{"formula": "La₃CuO₆", "sg": "P2/m, monoclinic", "xc": "ML-DFT (r2SCAN)", "width of the largest phonon bandgap [1/cm]": 0}